All results below come from a machine-learned surrogate that estimates what the named method would give; none is a calculation or measurement. Some random noise has been added.

Evaluating the neutral binding energy (referenced to the two isolated neutral defects, positive if pairing is favoured) for a single Co atom replacing Ge as a nearest neighbour of Sb at a site normally held by Si in SiGe, ordered as zinc blende (the real alloy is random) with ML-predicted HSE06 gives about 1.57 eV.
The ML-predicted HSE06 functional places the total association energy (energy released when the vacancy and all dopants come together, all species neutral) for the vacancy-dopant cluster In2Te2V in Ge at about 6.5 eV.
The ML-predicted HSE06 functional places the neutral-pair binding energy for a defect pair in zinc-blende CdTe with an interstitial Ru atom next to an extra B atom between lattice sites at 3.49 eV.
For a system consisting of Ti-ended Ti5Si3(10-11) (Mn5Si3 structure) coated with TiAl(101), with 4.9 S atoms per square nanometre at the boundary (remark: this method has passed no lab check, and failed one on pairs that react), the ML-predicted r2SCAN+rVV10 relaxed work of separation (cost per unit area of detaching the film, with the impurity on the more favourable face) is 1.8 J/m².
The short answer is that the ML-predicted r2SCAN bulk-to-interface segregation energy for interstitial H at an interface site in the ScSn2/Si(110) stack (remark: an idealized interface) is -1.7 eV.
For reference, the ML-predicted HSE06 neutral binding energy (referenced to the two isolated neutral defects, positive if pairing is favoured) for substitutional Hf next to an extra Zr atom between lattice sites in Si is 1.1 eV.
We consider the Na_i defect adjacent to an extra B atom between lattice sites in SiGe (remark: all defects neutral), for which the ML-predicted HSE06 defect-pair binding energy is about 1.8 eV.
Checked the ML-predicted r2SCAN+rVV10 relaxed film-substrate work of separation for the Sr(111)/W2B(101) (CuAl2 structure) stack with B at a dose of 4.1e14 cm^-2 between the layers (remark: this method has passed no lab check, and failed one on pairs that react) and got 2.22 J/m².
With ML-predicted r2SCAN, the relaxed film-substrate work of separation for a film of Ag(111) on rutile-type OsO2(101) with 6.1 C atoms per square nanometre at the interface (remark: not checked against measurements) is 0.1 J/m2.
Result for the Sn_Si substitutional defect at the interface of Si(001) with an overlayer of K (remark: an idealized interface), ML-predicted r2SCAN level, bulk-to-interface segregation energy: -1.1 eV.
The ML-predicted r2SCAN segregation energy (minimum dopant energy over interface sites minus its energy within the semiconductor) for the Ca5Ge3 (relaxed from COD 1525750)/Ge(001) heterointerface hosting a single Mn interstitial (remark: an idealized interface) is -1.8 eV.
For Sn at a site normally held by Si at the interface that SiGe(001) forms with VPt3 (relaxed from COD 2311011) (remark: an idealized interface), ML-predicted r2SCAN gives the dopant segregation energy (best interface site relative to the semiconductor interior, negative if the interface is preferred) as about -0.3 eV.
Question: For C occupying one Si site where amorphous Zr0.9Y0.1O1.95 meets Si(001) (remark: an idealized interface; a learned potential made the glass), what is the segregation energy per dopant atom in ML-predicted r2SCAN? Answer: about -1.3 eV.
Estimated neutral-state binding energy for the nearest-neighbour configuration of the Zn interstitial and one Ni atom in place of a host Al atom in wurtzite AlN (ML-predicted HSE06): 3.6 eV.
